Formula, Space group, Theory, Enthalpy of formation [eV per atom]
LuKTe2, #166, ML-r2SCAN+rVV10, -1.6